A machine-learned model estimated all of the following values to approximate the stated functional; they are not calculations or measurements. Some random noise has been added.

What does ML-HSE06 give for the binding energy (separated minus paired, all defects neutral) of interstitial Au and the Nb_i defect on neighbouring sites in Si? 0.86 eV.
Question: For a single Fe interstitial at the junction of PdCu and Ge(001) (remark: an idealized interface), what is the interfacial dopant segregation energy in ML-r2SCAN? Answer: -2.4 eV.
If you need the pairing energy (isolated neutral defects minus neutral pair, positive if bound) for the nearest-neighbour pair of substitutional Cd on the Si site and Ni substituting for Si in SiGe, ordered as zinc blende (the real alloy is random), ML-HSE06 gives 0.3 eV.
ML-HSE06 | W substituting for Zn and Bi occupying one S site side by side in zinc-blende ZnS | binding energy (neutral pair relative to its separate neutral parts, positive if bound) | about 3.7 eV
Density functional theory with ML-HSE06 puts the binding energy of the added interstitial for an extra Mn atom between lattice sites attached to a cluster of three S substituted next to a vacancy in germanium (remark: all defects neutral) at 2.4 eV.
What does ML-r2SCAN give for the energy of segregation (dopant at the optimal interface site minus dopant in the semiconductor) of the NiGe/Si(111) interface with the Cr interstitial (remark: an idealized interface)? -2.07 eV.
